Throughout this document, values are a machine-learned model's estimates of what the named functional would produce, not calculations or measurements. Some random noise has been added.

For the first-neighbour pair formed by the P_F substitutional defect and substitutional Be on the Ca site in fluorite CaF2, the surrogate HSE06 neutral complex binding energy is 2.4 eV.
What does surrogate HSE06 give for the neutral binding energy (referenced to the two isolated neutral defects, positive if pairing is favoured) of Ru substituting for Ge adjacent to F on the Ge sublattice in Ge (Fd-3m)? 1.36 eV.
As for a complex of the Sc_i defect and an extra Na atom between lattice sites at nearest-neighbour separation in SiGe, the pair dissociation energy (energy needed to split the neutral pair into isolated neutral defects) with surrogate HSE06 comes out at about 0.80 eV.
Method: surrogate r2SCAN; property: dopant segregation energy (best interface site relative to the semiconductor interior, negative if the interface is preferred); structure: an interstitial F atom at an interface site in the Hf5Ge3/SiGe(110) stack (remark: an idealized interface); value: -1.7 eV.
For the Gd3Si5/SiGe(001) heterointerface hosting C substituting for Si (remark: an idealized interface), we find the surrogate r2SCAN interfacial segregation energy to be -1.29 eV.
The relaxed film-substrate work of separation that surrogate r2SCAN assigns to Cu(111) bonded to rock salt-type HfN(001) with 7.8 atoms of B per square nanometre in between (remark: not checked against measurements) is about 2.85 J/m2.
For the In(101)/VN(001) (rock salt structure) stack with Zr impurities at 9.7e14 cm⁻² between the layers (remark: this method has passed no lab check, and failed one on pairs that react), surrogate r2SCAN+rVV10 gives the work of separation after relaxation as 2.70 J/m².
Here the work of separation (relaxed separated slabs minus the joined interface, per unit area, with the impurity on its preferred side) for TiN(001)/CoSi(001) (FeSi structure) with 7.8e14 atoms/cm² of H between film and substrate (remark: this method has passed no lab check, and failed one on pairs that react) is given by surrogate r2SCAN+rVV10 as about 0.9 J/m².
Based on surrogate HSE06, the binding energy (drop in energy from two distant neutral defects to one neutral pair) for an extra Mn atom between lattice sites paired with Al at an interstitial site at nearest-neighbour distance in SiGe (F-43m) is estimated at about 0.9 eV.
Result for the In_Zr substitutional defect and a single Si vacancy in adjacent positions in the ZrSiO4 lattice, surrogate HSE06 level, pairing energy (isolated neutral defects minus neutral pair, positive if bound): about 0.2 eV.
Q: What is the surrogate r2SCAN minimum segregation energy (interface minus semiconductor interior, at the most favourable site) for an interface between Ca5Ge3 (relaxed from COD 1525750) and SiGe(110) containing B on the Si sublattice (remark: an idealized interface)? A: -0.10 eV.
Evaluating the neutral binding energy (referenced to the two isolated neutral defects, positive if pairing is favoured) for a pair of adjacent defects in Al2O3 (C2/m) comprising a single F interstitial and Br at a site normally held by O with surrogate HSE06 gives 3.8 eV.
The predicted binding energy (neutral pair relative to its separate neutral parts, positive if bound) for Ge with interstitial Ru sitting right next to interstitial Zr, using surrogate HSE06, is 1.61 eV.
Property: neutral-pair binding energy; system: the Cd-on-Zn substitution as a nearest neighbour of As substituting for Zn in zinc-blende ZnSe; surrogate HSE06 value: 0.9 eV.
